Surrogate-model predictions

crystal & system & theory & result \\
\hline
orthorhombic Si2N2O & complex of Ge replacing a Si atom and a La_Si substitution & estimated HSE06 & neutral complex dissociation energy 0.23 eV \\
Cu2O & interstitial S carrying total charge 0, cuprite & surrogate r2SCAN & migration barrier 0.5 eV \\